Estimated by a model fitted to DFT

{"formula": "SiSe2(110) [Ibam] on top of TiPtGe(110) [F-43m]", "xc": "surrogate r²SCAN+rVV10", "work of separation [J/m²]": 0.9}
{"formula": "GdGaO3(001) [Pnma] on top of BiFeO3(11-20) [R3c]", "xc": "surrogate r²SCAN+rVV10", "work of separation [J/m²]": 3.1}
{"formula": "BaAg2(011) [Imma] on top of WB(001) [I4_1/amd]", "xc": "surrogate r²SCAN+rVV10", "work of separation [J/m²]": 1.8}
{"formula": "LaMg(100) [Pm-3m] on top of Co(10-10) [P6_3/mmc]", "xc": "surrogate r²SCAN+rVV10", "work of separation [J/m²]": 3.5}
{"formula": "NiO(100) [Fm-3m] on top of CsBr(110) [Pm-3m]", "xc": "surrogate r²SCAN+rVV10", "work of separation [J/m²]": 0.4}
{"formula": "Pnma BeAl2O4(100) on I41/amd TaBO4(110)", "xc": "surrogate r²SCAN+rVV10", "work of separation [J/m²]": 1.5}
{"formula": "Pm-3m TaIr3(100) on P213 PdGa(100)", "xc": "surrogate r²SCAN+rVV10", "work of separation [J/m²]": 3.7}
{"formula": "Al(111) deposited on Ta3N5(011)", "xc": "surrogate r²SCAN+rVV10", "remark": "this method failed its lab check", "work of separation [J/m²]": 1.3}
{"formula": "Ti3Se4(10-10) [P6_3/m] on top of Co2MnGa(110) [Fm-3m]", "xc": "surrogate r²SCAN+rVV10", "work of separation [J/m²]": 1.9}
{"formula": "NdS2(010) [P2_1/c] on top of BaSrTi2O6(110) [I4mm] [perovskite (100)]", "xc": "surrogate r²SCAN+rVV10", "work of separation [J/m²]": 1.1}
{"formula": "Nb3Te(110) [Pm-3n] on top of BaSiF6(10-10) [R-3m]", "xc": "surrogate r²SCAN+rVV10", "remark": "this method failed a lab check: work of separation", "work of separation [J/m²]": 0.4}
{"formula": "Pm-3m FeNi3(100) on Fm-3m Al(111)", "xc": "surrogate r²SCAN+rVV10", "work of separation [J/m²]": 4.6}
{"formula": "KBr(110) [Fm-3m] on top of Bi2Al4O9(010) [Pbam]", "xc": "surrogate r²SCAN+rVV10", "work of separation [J/m²]": 0.3}
{"formula": "Nb2O5(100) [C2/c] on top of AlGaN2(100) [Pmc2_1] [wurtzite (11-20)]", "xc": "surrogate r²SCAN+rVV10", "work of separation [J/m²]": 2.5}
{"formula": "Th(111) [Fm-3m] on top of HfGeO4(112) [I4_1/a]", "xc": "surrogate r²SCAN+rVV10", "remark": "this method failed a lab check: work of separation", "work of separation [J/m²]": 3.1}
{"formula": "MgTe(10-10) [P6_3mc] on top of Mg2PN3(100) [Cmc2_1]", "xc": "surrogate r²SCAN+rVV10", "work of separation [J/m²]": 0.6}
{"formula": "Pm-3m LaZn(111) on Pm-3m PrB6(111)", "xc": "surrogate r²SCAN+rVV10", "work of separation [J/m²]": 1.9}
{"formula": "Hf5Ge3(10-10) [P6_3/mcm] on top of BaAu2P4(001) [Fddd]", "xc": "surrogate r²SCAN+rVV10", "remark": "this method failed a lab check: work of separation", "work of separation [J/m²]": 3.4}
{"formula": "SrO2(001) [I4/mmm] on top of Ge2As2Te5(0001) [P-3m1]", "xc": "surrogate r²SCAN+rVV10", "work of separation [J/m²]": 0.3}
{"formula": "Mo(110) [Im-3m] on top of NbGa3(112) [I4/mmm]", "xc": "surrogate r²SCAN+rVV10", "work of separation [J/m²]": 4.4}
{"formula": "P63/mmc WSe2(0001) on I-42m Cu2HgSiTe4(001)", "xc": "surrogate r²SCAN+rVV10", "work of separation [J/m²]": 0.3}
{"formula": "Nb4N5(001) [I4/m] on top of SmRh(100) [Pm-3m]", "xc": "surrogate r²SCAN+rVV10", "work of separation [J/m²]": 3.4}
{"formula": "Fm-3m ThGe(100) on Pbcn Mo2C(101)", "xc": "surrogate r²SCAN+rVV10", "work of separation [J/m²]": 2.9}
{"formula": "Nb3Pt(110) [Pm-3n] on top of LiTa3O8(110) [C2/c]", "xc": "surrogate r²SCAN+rVV10", "remark": "this method failed a lab check: work of separation", "work of separation [J/m²]": 2.8}